Properties predicted by machine learning for materials that may not exist:

Within ML-r2SCAN+rVV10, the (210) surface of CaLa2Te4 (space group Pnma) is found to have a specific surface energy of 0.58 J/m².

Within ML-r2SCAN, Zr3Co7Ni2 (space group R-3m) is found to have a predicted electronic band gap of 0.00 eV.

the Ag1 In3 P2 S2 (114) surface (space group P-4m2) (from the bulk band edges) was studied in ML-HSE06, where its ionisation energy equals 5.82 eV.

In0.25Ga0.75As0.3125Sb0.6875/In0.6875Al0.3125As0.5625Sb0.4375 on GaSb(001) was studied in ML-HSE06 + SOC (remark: this method failed a lab check), where its VBO (In0.25Ga0.75As0.3125Sb0.6875 − In0.6875Al0.3125As0.5625Sb0.4375) equals 0.27 eV.

Ba(MnO)2(PO4)2 (space group P21/c) was studied in ML-r2SCAN+U and HSE06, where its high-frequency dielectric constant ε∞ equals 3.72.

Within ML-r2SCAN+rVV10, the olivine-type BeAl2O4 (101)/Ga (010) interface (remark: this method failed a lab check) is found to have a work of separation of 1.03 J/m².

Within ML-r2SCAN with HSE06 band edges, substitutional Ni on the O site (Ni_O) in C4 Mg3 O12 Sr1 (space group R32) (remark: further charges may be stable) is found to have a (0/-1) acceptor level above the valence band of 4.49 eV.

the Co14 Ge1 Re1 (001) surface (space group Cmmm) was studied in ML-BEEF-vdW, on RPBE's structures, where its adsorption energy ΔE_ads of CO calculated with the BEEF-vdW functional equals -1.65 eV.

Within ML-r2SCAN on a learned potential's paths, Co_i diffusion in Co3 Fe5 Mn2 Si5 (space group P-4) (path: the easiest) is found to have a migration barrier of 0.76 eV.

C12H10Br3N3O2 (space group P-1) was studied in ML-HSE06, where its predicted electronic band gap equals 3.55 eV.

Within ML-r2SCAN, the C6 Ta2 Y3 (101) surface (space group I4/mmm) is found to have an E_vac − EF of 3.12 eV.

Within ML-r2SCAN, Gd4 O4 Se4 Ti1 (space group C2/m) is found to have an electron effective mass m* of 0.65 m0.

Within ML-r2SCAN, Ni5PSi (space group P4/mmm) is found to have a bulk modulus of 220 GPa.

Cd1 In15 O24 (space group R-3) was studied in ML-PBEsol, where its bulk modulus equals 160 GPa.

S on Sb's site in Sr2YSbO6 (space group P21/c) was studied in ML-HSE06 (remark: further charges may be stable), where its (+1/0) donor level above the valence band equals 2.87 eV.

Within ML-r2SCAN, a dilute Si solute in Ru (space group P63/mmc) is found to have a solution enthalpy referenced to the pure solute element of -0.48 eV.